Estimates, from a fitted model

For each compound: ML-estimated bulk modulus [GPa]; ML-estimated heat of formation [eV/atom]; ML-estimated shear modulus [GPa]
As2 Pd3 S8 is 18.3 -0.27 11
Nb6.7Fe6.3 is 213 -0.09 80
Fe2.64Sn0.97Ge0.03Te2 is 41.3 -0.14 23
Gd0.3Ho0.7BO3 is 163 -3.43 68
aluminium monobromide is 18.9 -0.88 12
Lu2Ru2O7 is 207 -2.46 90
SnGeO4 is 223 -1.96 110
Al1 Eu2 Zn3 is 45.6 -0.37 28
O7 Pt2 Sm2 is 209 -2.21 90
Nb0.99V0.01O2F is 31.8 -3.02 42
La1 Mg2 Ni1 Os3 Ti3 is 133 -0.36 56
Li9.8Na0.2Pb3 is 25.0 -0.36 17
Ta0.03Nb0.97C0.964 is 300 -0.73 200
cerium dodecaboride is 222 -0.37 180
B2 Ni1 is 241 -0.15 120
Mo1 Na1 Nb1 O9 S1 is 37.3 -2.11 25
Ba0.92Ni4Sb5Sn7 is 84 -0.32 43
Ce3P4 (space group I-43d) is 88 -1.48 46
V2Ge3Mo6O16 is 150 -1.96 68
Br1 H2 O2 Tb1 is 58 -2.23 30
Br21 Cs6 Pd3 Y1 is 11.9 -1.30 5.8
Cu1 Ir1 is 234 0.07 100
Au2 P1 is 101 0.00 25
Ca3 La1 Pt12 Si3 is 158 -0.92 67